ThOs2As2 (space group I4/mmm) by ML-r2SCAN → incompressibility 161 GPa
scandium titanium chromium silicide Sc3Ti8Cr2Si20 (space group R-3) by ML-r2SCAN → incompressibility 137 GPa
bismuth scandium chromium oxide BiScCr2O6 (space group R3) by ML-r2SCAN+U → incompressibility 180 GPa
intermetallic Zr5Mn6Sn (space group Immm) by ML-r2SCAN → incompressibility 80 GPa
Sr2ScMn2FeO9 (space group P-3c1) by ML-r2SCAN+U → incompressibility 181 GPa
intermetallic Ba2Au2SnGa (space group P-6m2) by ML-r2SCAN → incompressibility 46.5 GPa
intermetallic ZrCoAl4 (space group Pmma) by ML-r2SCAN → incompressibility 124 GPa
intermetallic Mn2Zn3Co (space group P63/mmc) by ML-r2SCAN → incompressibility 113 GPa
intermetallic Sc2Ni6Ga (space group C2/m) by ML-r2SCAN → incompressibility 160 GPa
cesium silver indium telluride CsAgIn2Te4 (space group P3121) by ML-r2SCAN+rVV10 → incompressibility 26.5 GPa
SrLa4Ti4O15 (space group P212121) by ML-r2SCAN → incompressibility 151 GPa
silver magnesium arsenide AgMg4As3 (space group R-3m) by ML-r2SCAN → incompressibility 59 GPa